Estimates, from a fitted model

compound | ML-estimated total thermal conductivity [W/(m K)]
CuPr₆P₄O₂₀: 2.72
TeFeRhO₆: 9.8
GaS0.04Se0.96 (space group P63mc): 10.6
TmGaIr: 13.6
Y1.29In0.71O3: 7.6
Al0.92In0.08P: 20.7
CuBiSN: 2.25
Zr₇Sr₂O₁₆: 2.59
BaLi₂SiTe₄: 1.19
Zn₂Si: 8.5
Ce0.75Nd0.25O1.85 (space group Fm-3m): 5.9
cubic Zr₀.₆₁Ti₀.₃₉CoSb (space group #216): 12.1
Ba₃InSb₃: 0.77
CsAgSe: 0.59
RbFe₂I₅: 0.66
NiCuSe₂: 8.5